Machine-learning estimates, not calculations

Calculations on Cd$_{i}$ diffusion in zinc-blende aluminum arsenide (net charge 0) with ML-estimated r2SCAN yield a migration barrier of 0.89 eV.
Calculations on substitutional gallium neighboring substitutional niobium in germanium-I with ML-HSE06 yield a binding energy (p-type limit, E$_F$ = E$_v$, positive if bound) of 0.49 eV.
Calculations on Se on N's site next to interstitial Ga in wurtzite GaN (P63mc) with ML-predicted HSE06 yield a binding energy (Se$_{N}^{+}$ + Ga$_{i}^{3+}$ ⇌ (Se$_{N}$-Ga$_{i}$)$^{4+}$, positive if bound) of -1.31 eV.
Calculations on a phosphorus-for-carbon substitution neighboring an interstitial sodium atom in 4H-silicon carbide with ML-estimated HSE06 (remark: shallow levels aren't counted) yield an ε(0/2+) − E$_v$ of 2.95 eV.
Calculations on a silver-for-silicon substitution neighboring a tantalum-for-silicon substitution in β-silicon nitride with surrogate HSE06 (remark: shallow levels aren't counted) yield an ε(3-/2-) − E$_v$ of 5.34 eV.
With ML-estimated HSE06, we obtain for Al on In's site next to Si on In's site in InGaZnO4 (P2/m) (an ordered alloy) a binding energy (neutral pair from neutral constituents, positive if bound) of 0.1 eV.
Calculations on Mo on In's site next to a vacancy of O in bixbyite In2O3 (Ia-3) with ML-HSE06 yield a binding energy (neutral pair from neutral constituents, positive if bound) of 0.37 eV.
Calculations on an arsenic-for-oxygen substitution neighboring an interstitial nitrogen atom in monoclinic hafnia with ML-predicted HSE06 (remark: shallow levels aren't counted) yield an ε(4+/6+) − E$_v$ of 0.96 eV.
With surrogate HSE06, we obtain for Zn on Al's site next to interstitial Na in wurtzite AlN (P63mc) (remark: shallow levels aren't counted) an ε(0/+) − E$_v$ of 0.34 eV.
Calculations on a magnesium-for-boron substitution neighboring a titanium-for-boron substitution in BN (boron nitride) (#216) with ML-estimated HSE06 (remark: shallow levels aren't counted) yield an ε(-/0) − E$_v$ of 4.59 eV.
Calculations on a sulfur-for-silicon substitution neighboring an interstitial sodium atom in zinc-blende Si$_{0.5}$Ge$_{0.5}$ (an ordered alloy) with surrogate HSE06 yield a binding energy (neutral pair from neutral constituents, positive if bound) of 0.6 eV.
With ML-predicted HSE06, we obtain for an iodine-for-oxygen substitution neighboring a potassium-for-zirconium substitution in monoclinic zirconium dioxide (#14) a binding energy (I$_{O}^{2+}$ + K$_{Zr}^{+}$ ⇌ (I$_{O}$-K$_{Zr}$)$^{3+}$, positive if bound) of 1.45 eV.
Calculations on O on P's site next to interstitial vanadium (V, which isn't a vacancy) in zinc-blende InP (F-43m) with ML-predicted HSE06 (remark: shallow levels aren't counted) yield an ε(+/2+) − E$_v$ of 0.69 eV.
With surrogate HSE06, we obtain for a barium-for-silicon substitution neighboring a sulfur-for-oxygen substitution in alpha-quartz silicon dioxide a binding energy (Ba$_{Si}^{0}$ + S$_{O}^{0}$ ⇌ (Ba$_{Si}$-S$_{O}$)$^{0}$, positive if bound) of 3.59 eV.
With ML-predicted HSE06, we obtain for a boron-for-silicon substitution neighboring a lutetium-for-silicon substitution in sinoite (disilicon dinitride oxide) (remark: shallow levels aren't counted) an ε(-/0) − E$_v$ of 1.42 eV.
With ML-estimated HSE06, we obtain for an arsenic-for-selenium substitution neighboring a nitrogen-for-selenium substitution in zinc-blende ZnSe (#216) (remark: shallow levels aren't counted) an ε(2-/0) − E$_v$ of 0.89 eV.
With estimated HSE06, we obtain for substitutional magnesium neighboring substitutional tellurium in diamond (carbon) a binding energy (Mg$_{C}^{2-}$ + Te$_{C}^{+}$ ⇌ (Mg$_{C}$-Te$_{C}$)$^{-}$, positive if bound) of 3.99 eV.
With ML-estimated HSE06, we obtain for a chlorine-for-arsenic substitution neighboring an indium-for-gallium substitution in ZB gallium(III) arsenide a binding energy (Cl$_{As}^{2+}$ + In$_{Ga}^{0}$ ⇌ (Cl$_{As}$-In$_{Ga}$)$^{2+}$, positive if bound) of 0.2 eV.
With ML-estimated HSE06, we obtain for a nitrogen-for-oxygen substitution neighboring an interstitial fluorine atom in ordered Hf$_{0.5}$Zr$_{0.5}$O$_2$ (#7) (an ordered alloy) (remark: shallow levels aren't counted) an ε(3+/4+) − E$_v$ of 1.22 eV.
With ML-estimated HSE06, we obtain for an iron-for-zinc substitution neighboring a nitrogen-for-oxygen substitution in wurtzite zinc(II) oxide (remark: shallow levels aren't counted) an ε(0/+) − E$_v$ of 1.07 eV.
Calculations on Sc on Be's site next to interstitial H in wurtzite BeO (P63mc) with surrogate HSE06 (remark: shallow levels aren't counted) yield an E$_c$ − ε(2-/0) of 0.9 eV.
Calculations on an aluminum-on-oxygen antisite neighboring a tungsten-for-aluminum substitution in rhombohedral perovskite LAO with estimated HSE06 yield a binding energy (neutral pair from neutral constituents, positive if bound) of 2.68 eV.
Calculations on a beryllium-for-strontium substitution neighboring an iron-for-titanium substitution in tetragonal STO (#140) with ML-predicted HSE06 yield a binding energy (Be$_{Sr}^{+}$ + Fe$_{Ti}^{+}$ ⇌ (Be$_{Sr}$-Fe$_{Ti}$)$^{2+}$, positive if bound) of 0.19 eV.
With ML-predicted r2SCAN, we obtain for V$_{Ga}$-mediated Ag$_{Ga}$ diffusion in zinc-blende gallium antimonide (singly negative) a migration barrier of 1.67 eV.
Calculations on C on O's site next to Na on Ga's site in β-Ga2O3 (C2/m) with estimated HSE06 yield a binding energy (E$_F$ = E$_v$ + E$_g$/2, positive if bound) of 4.08 eV.
With ML-estimated HSE06, we obtain for a silver-for-germanium substitution neighboring an interstitial chromium atom in rutile germania a binding energy (neutral pair from neutral constituents, positive if bound) of 6.88 eV.
Calculations on a tellurium-for-oxygen substitution neighboring a zirconium-for-lanthanum substitution in hexagonal lanthana with ML-predicted HSE06 (remark: shallow levels aren't counted) yield an ε(+/3+) − E$_v$ of 1.78 eV.
Calculations on a boron-for-indium substitution neighboring an interstitial hydrogen atom in CuAu-type In$_{0.5}$Ga$_{0.5}$As (an ordered alloy) with estimated HSE06 yield a binding energy (B$_{In}^{0}$ + H$_{i}^{+}$ ⇌ (B$_{In}$-H$_{i}$)$^{+}$, positive if bound) of 0.58 eV.
With estimated HSE06, we obtain for a fluorine-for-oxygen substitution neighboring a nitrogen-for-oxygen substitution in cubic scandia (#206) (remark: shallow levels aren't counted) an ε(+/2+) − E$_v$ of 1.69 eV.
Calculations on a fluorine-for-oxygen substitution neighboring a potassium-for-titanium substitution in anatase titania (#141) with ML-HSE06 (remark: shallow levels aren't counted) yield an ε(0/+) − E$_v$ of 1.11 eV.
Calculations on a lanthanum-for-magnesium substitution neighboring a titanium-for-magnesium substitution in periclase (magnesia) with estimated HSE06 (remark: shallow levels aren't counted) yield an ε(2+/3+) − E$_v$ of 2.68 eV.
Calculations on Si on Ga's site next to interstitial Ni in zinc-blende GaP (F-43m) with ML-predicted HSE06 yield a binding energy (Si$_{Ga}^{+}$ + Ni$_{i}^{+}$ ⇌ (Si$_{Ga}$-Ni$_{i}$)$^{2+}$, positive if bound) of -0.42 eV.